Values estimated by a neural network for real and hypothetical materials (not calculations)

Ga4O9Sb2 in No. 55, at 300 K by ML-r2SCAN => lattice thermal conductivity without isotope scattering 4.5 W/m·K
Ca3Se2Te in No. 9 by ML-r²SCAN+rVV10 => average LTC at 300 K excluding isotope scattering, from r2SCAN Boltzmann transport calculations 1.79 W/m·K
lithium tetrahydridoborate in No. 62, temperature: 300 by ML-r2SCAN => average LTC at 300 K excluding isotope scattering, from r2SCAN Boltzmann transport calculations 1.96 W/m·K
BaCo2(AsO4)2 in P-1, at 300 K by ML-r²SCAN+U => lattice thermal conductivity without isotope scattering 1.92 W/m·K
K6MnSe4 in No. 186 by ML-r²SCAN+rVV10 => average LTC at 300 K excluding isotope scattering, from r2SCAN Boltzmann transport calculations 0.97 W/m·K
AlGeMgNSr in No. 6, at 300 K by ML-r2SCAN => lattice thermal conductivity without isotope scattering 5.8 W/m·K
Sn3N4 in Fd-3m by ML-r2SCAN => average LTC at 300 K excluding isotope scattering, from r2SCAN Boltzmann transport calculations 49 W/m·K
TlBi2SbTe2I6 in C2, temperature: 300 by ML-r²SCAN+rVV10 => average LTC at 300 K excluding isotope scattering, from r2SCAN Boltzmann transport calculations 0.301 W/m·K
AlGa3N4 in No. 36 by ML-r2SCAN => average LTC at 300 K excluding isotope scattering, from r2SCAN Boltzmann transport calculations 144 W/m·K
CdIn8P16Si4Zn3 in No. 121 by ML-r²SCAN+rVV10 => average LTC at 300 K excluding isotope scattering, from r2SCAN Boltzmann transport calculations 16.4 W/m·K
Al2B4Ba7O18Sc in No. 6, at 300 K by ML-r²SCAN+U => lattice thermal conductivity without isotope scattering 1.38 W/m·K
WP2O6 in C2/m, at 300 K by ML-r²SCAN+U => lattice thermal conductivity without isotope scattering 6.5 W/m·K
magnesium selenide in No. 36, at 300 K by ML-r²SCAN+rVV10 => lattice thermal conductivity without isotope scattering 15.6 W/m·K
strontium bromide fluoride in No. 129 by ML-r2SCAN => average LTC at 300 K excluding isotope scattering, from r2SCAN Boltzmann transport calculations 2.58 W/m·K
dibarium silicate in No. 62, at 300 K by ML-r2SCAN => lattice thermal conductivity without isotope scattering 1.18 W/m·K
Sr4NiO6 in R-3c by ML-r2SCAN => average LTC at 300 K excluding isotope scattering, from r2SCAN Boltzmann transport calculations 4.5 W/m·K
Li2KTlF6 in Fm-3m, at 300 K by ML-r2SCAN => lattice thermal conductivity without isotope scattering 1.40 W/m·K
RbLi2InS3 in Pnma, at 300 K by ML-r2SCAN => lattice thermal conductivity without isotope scattering 0.94 W/m·K
Mg26ZnCo2HgS31 in P-1 by ML-r2SCAN => average LTC at 300 K excluding isotope scattering, from r2SCAN Boltzmann transport calculations 3.6 W/m·K
BaYO(BO3) in Pmma, at 300 K by ML-r2SCAN => lattice thermal conductivity without isotope scattering 2.55 W/m·K
Cs2O12Te4W in No. 15, at 300 K by ML-r2SCAN => lattice thermal conductivity without isotope scattering 0.84 W/m·K
As4FeMgO14V in No. 18, at 300 K by ML-r²SCAN+U => lattice thermal conductivity without isotope scattering 1.97 W/m·K
O6Rh2Sr3 in No. 167, at 300 K by ML-r²SCAN+U => lattice thermal conductivity without isotope scattering 4.9 W/m·K
C15H10ClNO4S in No. 2, at 300 K by ML-r2SCAN => lattice thermal conductivity without isotope scattering 1.48 W/m·K
Be3Ge3MgS15Se4V6 in No. 14, temperature: 300 by ML-r2SCAN => average LTC at 300 K excluding isotope scattering, from r2SCAN Boltzmann transport calculations 7.3 W/m·K
Cs5Ge2TeS6 in P-1 by ML-r²SCAN+rVV10 => average LTC at 300 K excluding isotope scattering, from r2SCAN Boltzmann transport calculations 0.33 W/m·K
AgCuHgSiTe4 in No. 82 by ML-r2SCAN => average LTC at 300 K excluding isotope scattering, from r2SCAN Boltzmann transport calculations 1.07 W/m·K
LaLiO4Ti in No. 33, at 300 K by ML-r2SCAN => lattice thermal conductivity without isotope scattering 3.5 W/m·K
Cs2Mg5Zr6B4N16 in C2/c, temperature: 300 by ML-r2SCAN => average LTC at 300 K excluding isotope scattering, from r2SCAN Boltzmann transport calculations 4.9 W/m·K
AcNa3S6Y2 in No. 12, at 300 K by ML-r2SCAN => lattice thermal conductivity without isotope scattering 2.31 W/m·K
Al5CaCuTe9 in No. 148 by ML-r²SCAN+rVV10 => average LTC at 300 K excluding isotope scattering, from r2SCAN Boltzmann transport calculations 0.81 W/m·K
NaZnSb in P63mc, at 300 K by ML-r2SCAN => lattice thermal conductivity without isotope scattering 1.91 W/m·K